Surrogate-model predictions

formula & theory & remark & work of interfacial separation [J/m2] \\
\hline
cubic HfC(100) on an orthorhombic BaI$_{2}$(100) substrate & surrogate r2SCAN+rVV10 & this method failed a lab check: work of separation & 0.31 \\